However they are worded, all statements below give machine-learned estimates of the named method's results, not calculations or measurements. Some random noise has been added.

The predicted dopant segregation energy (best interface site relative to the semiconductor interior, negative if the interface is preferred) for an interstitial Cr atom at an interface site in the YGa<sub>6</sub>/Si(001) stack (remark: an idealized interface), using ML-estimated r2SCAN, is -0.46 eV.
The ML-estimated r2SCAN minimum segregation energy (interface minus semiconductor interior, at the most favourable site) for the Bi (arsenic type)/Si(001) heterointerface hosting one Au atom in an interstitial position (remark: an idealized interface) is -1.99 eV.
According to ML-estimated r2SCAN, the interfacial segregation energy for one Mn atom in an interstitial position placed at the amorphous Al<sub>2</sub>Ti<sub>2</sub>O<sub>7</sub>-on-Si(001) interface (remark: an idealized interface; a learned potential made the glass) equals about 0.1 eV.
The ML-estimated r2SCAN number for the segregation energy (final minus initial energy as the dopant leaves the semiconductor interior for the best interface site) of an extra Ta atom between lattice sites at the interface between Ca (fcc) and Si(111) (remark: an idealized interface) is about -1.5 eV.
The bulk-to-interface segregation energy obtained with ML-estimated r2SCAN for a single O interstitial at the amorphous Sc<sub>0.8</sub>Y<sub>0.2</sub>O<sub>1.5</sub>/Si(001) interface (remark: an idealized interface; a learned potential made the glass) is -1.6 eV.
Turning to one Pt atom in an interstitial position sitting between the Be film and the SiGe(001) surface (remark: an idealized interface), the ML-estimated r2SCAN interfacial dopant segregation energy amounts to about -2.9 eV.
Modelling the B-on-Si substitution at the ScAl<sub>3</sub> (Cu3Au type)/Si(110) interface (remark: an idealized interface) with ML-estimated r2SCAN, one finds that the best-site segregation energy (interface minus semiconductor interior) is -1.00 eV.
